Estimated by a model fitted to DFT

According to ML-estimated r2SCAN+rVV10, TaC(100) (Fm3̄m)/IrO₂(110) (P4₂/mnm) has a work of separation W_sep of 2.88 J/m2.
At the ML-estimated r2SCAN+rVV10 level, BaBiO₃(111) (C2/m)/NaAlF₄(010) (Cmcm) shows a work of separation W_sep of 0.57 J/m2.
At the ML-estimated r2SCAN+rVV10 level, Rh(111) (Fm3̄m)/Rb₂O(110) (Fm3̄m) (remark: this method failed a lab check: work of separation) shows a work of separation W_sep of 1.11 J/m2.
At the ML-estimated r2SCAN+rVV10 level, P63/mmc Zr2InN(0001) on Pm-3m SrTiO3(100) (remark: this method failed a lab check: work of separation) shows a work of separation W_sep of 3.12 J/m2.
At the ML-estimated r2SCAN+rVV10 level, BaNbO₃(100) (Pm3̄m)/Pt₃Ge(101) (I4/mcm) shows a work of separation W_sep of 2.59 J/m2.
According to ML-estimated r2SCAN+rVV10, Co₂AlSi₂(0001) (P3̄m1)/In₂Si₂O₇(010) (C2/m) (remark: this method failed a lab check: work of separation) has a work of separation W_sep of 1.92 J/m2.
According to ML-estimated r2SCAN+rVV10, PtAl(100) (P2₁3)/SrZn₂P₂(0001) (P3̄m1) (remark: this method failed a lab check: work of separation) has a work of separation W_sep of 1.64 J/m2.
According to ML-estimated r2SCAN+rVV10, Pt₅Se₄(001) (P2₁/c)/CuSe₂(001) (Pnnm) has a work of separation W_sep of 0.71 J/m2.
At the ML-estimated r2SCAN+rVV10 level, HoTl(110) (Pm3̄m)/LiTa₃O₈(110) (C2/c) (remark: this method failed a lab check: work of separation) shows a work of separation W_sep of 1.9 J/m2.
At the ML-estimated r2SCAN+rVV10 level, BeSe(111)A (F4̄3m)/BaTiF₆(112̄0) (R3̄m) shows a work of separation W_sep of 0.59 J/m2.
At the ML-estimated r2SCAN+rVV10 level, I4/mmm TiAl3(101) on P4/mmm NbIr(101) shows a work of separation W_sep of 4.1 J/m2.
According to ML-estimated r2SCAN+rVV10, P21/m NbSe3(10-1) on P4/mmm K2PdCl4(100) (remark: this method failed a lab check: work of separation) has a work of separation W_sep of 0.23 J/m2.
According to ML-estimated r2SCAN+rVV10, LaRh₂(110) (Fd3̄m)/CoSi₂(110) (Fm3̄m) has a work of separation W_sep of 3.87 J/m2.
At the ML-estimated r2SCAN+rVV10 level, Mo₂N(001) (I4₁/amd)/RuSe₂(100) (Pa3̄) (remark: this method failed a lab check: work of separation) shows a work of separation W_sep of 2.21 J/m2.
According to ML-estimated r2SCAN+rVV10, ZrMo₂(110) (Fd3̄m)/Au(110) (Fm3̄m) has a work of separation W_sep of 3.82 J/m2.
According to ML-estimated r2SCAN+rVV10, Ir(100) (Fm3̄m)/Zr₉S₂(001) (I4₁/amd) has a work of separation W_sep of 6.14 J/m2.
At the ML-estimated r2SCAN+rVV10 level, RuO₂(100) (P4₂/mnm)/Pd(100) (Fm3̄m) shows a work of separation W_sep of 1.92 J/m2.
At the ML-estimated r2SCAN+rVV10 level, InTe(111) (Fm3̄m)/BaAgP(0001) (P6₃/mmc) (remark: this method failed a lab check: work of separation) shows a work of separation W_sep of 0.92 J/m2.
According to ML-estimated r2SCAN+rVV10, NbGa₃(101) (I4/mmm)/MoS₂(0001) (R3m) (remark: this method failed a lab check: work of separation) has a work of separation W_sep of 0.51 J/m2.
At the ML-estimated r2SCAN+rVV10 level, ZrTe₃(001) (P2₁/m)/KrF₂(101) (I4/mmm) (remark: this method failed a lab check: work of separation) shows a work of separation W_sep of 0.3 J/m2.
At the ML-estimated r2SCAN+rVV10 level, Zr(0001)/CoO-terminated PtCoO₂(011̄1) (delafossite type) (remark: this method has passed no lab check, and failed one on pairs that react) shows a work of separation W_sep of 4.97 J/m2.
According to ML-estimated r2SCAN+rVV10, CaF₂(110) (Fm3̄m)/CaSnO₃(010) (Pnma) has a work of separation W_sep of 1.17 J/m2.
According to ML-estimated r2SCAN+rVV10, NbGa₃(112) (I4/mmm)/NiAl(110) (Pm3̄m) has a work of separation W_sep of 2.61 J/m2.
According to ML-estimated r2SCAN+rVV10, MoC(101̄0) (P6̄m2)/Mn₂Au(001) (I4/mmm) has a work of separation W_sep of 4.02 J/m2.
At the ML-estimated r2SCAN+rVV10 level, SrCaSi(001) (Pnma)/ZnF₂(100) (P4₂/mnm) shows a work of separation W_sep of 1.94 J/m2.
At the ML-estimated r2SCAN+rVV10 level, TiC(100) (Fm3̄m)/NbTe₄(100) (P4/mcc) shows a work of separation W_sep of 0.54 J/m2.
At the ML-estimated r2SCAN+rVV10 level, Tb(0001) (P6₃/mmc)/SiO₂(101) (P4₁2₁2) (remark: this method failed a lab check: work of separation) shows a work of separation W_sep of 3.2 J/m2.
According to ML-estimated r2SCAN+rVV10, RbBr(100) (Fm3̄m)/Si₂CN₄(100) (Aea2) has a work of separation W_sep of 0.4 J/m2.
At the ML-estimated r2SCAN+rVV10 level, WN(101̄0) (P6̄m2)/NaBr(110) (Fm3̄m) (remark: this method failed a lab check: work of separation) shows a work of separation W_sep of 0.29 J/m2.
At the ML-estimated r2SCAN+rVV10 level, Ba₃SnO(110) (Pm3̄m)/CaAg(001) (Cmcm) shows a work of separation W_sep of 0.82 J/m2.
According to ML-estimated r2SCAN+rVV10, Ba(110)/Al₂O₃(100) (β-gallia structure) (remark: this method failed a lab check: a work of adhesion's change between two substrates) has a work of separation W_sep of 0.48 J/m2.
According to ML-estimated r2SCAN+rVV10, GeTe(111) (Fm3̄m)/BiI₃(011̄2) (R3̄) has a work of separation W_sep of 0.43 J/m2.